Within ML-r²SCANh, AlCuLi2O4 (P1) is found to have a static dielectric constant of 9.6.
Within ML-r2SCAN, Sr2Ta3GaAs4 (P-4m2) is found to have a bulk modulus B_0 of 89 GPa.
Within ML-r2SCAN, Y11SiP5Se5 (P3m1) is found to have a bulk modulus B_0 of 83 GPa.
Within ML-r²SCAN with HSE06 band edges, the N-terminated diamond(111)/LaPd5 interface (remark: this method failed a lab check) is found to have a φ_Bn of 0.87 eV.
Ni13Lu4C4 (Cmmm) was studied in ML-PBEsol, where its ρ(300 K) equals 52 μΩ-cm.
PbZrO3/NaNbO3, strained to KTaO3 (001) was studied in an ML model of a dielectric-dependent hybrid + spin-orbit coupling (remark: this method failed a lab check), where its valence band discontinuity ΔE_v (positive if higher in the first layer) equals 0.74 eV.
Within ML-r²SCAN+rVV10 with HSE06 band edges, CoAl(110)/K-ended cubic perovskite-type KMgF3(001) is found to have a φ_Bn of 5.24 eV.
Within ML-r²SCAN+rVV10, B2 PrHg(110)/hexagonal NbB2(10-11) (remark: this method failed a lab check) is found to have a W_sep of 2.37 J m⁻².
Within ML-r2SCAN, PtPdSi (P-62m) is found to have a plasma frequency of 3.85 eV.
the Ag(110)/ML WSe2 contact was studied in ML-r²SCAN+rVV10 with HSE06 band edges (remark: this method failed a lab check), where its φ_Bn equals 0.49 eV.
the (100) V3Ti4Sc10N17 surface (P-43m) was studied in ML-r2SCAN, where its γ_surf equals 1.36 J m⁻².
Within ML-r²SCAN+U, FeNi2F6 (Pbcn) is found to have a modulus of rigidity of 38.5 GPa.
Within ML-r2SCAN, the Mo host with Sb solute at T = 900 K is found to have a free energy of solute segregation to grain boundaries of -1.08 eV.
Sn8Cu2Pt (C2/m) was studied in ML-r2SCAN, where its plasma frequency equals 4.93 eV.
Within ML-r²SCAN+rVV10, Rh(111) on YAlO3(010) (orthorhombic perovskite structure) (remark: this method failed a lab check) is found to have a W_sep of 2.09 J m⁻².
Within an ML model of a dielectric-dependent hybrid + spin-orbit coupling, β-Al0.5Ga1.5O3/β-Al0.75In0.25GaO3 on β-AlGaO3(010) (remark: this method failed a lab check) is found to have a valence band discontinuity ΔE_v (positive if higher in the first layer) of 0.02 eV.